Estimated by a model fitted to DFT

| Crystal | Space group | System | Method | Remark | Result |
|---|---|---|---|---|---|
| tetragonal rutile SnO2 | - | Ag_Sn-In_Sn complex | ML-predicted HSE06 | shallow levels aren't counted | energy of the -1/-2 transition above the valence band top 1.43 eV |
| HfSiO4 | I41/amd | Sc occupying one Si site in the first coordination shell of a single F interstitial | ML-predicted HSE06 | shallow levels aren't counted | position of the 0/-1 level above the VBM 1.47 eV |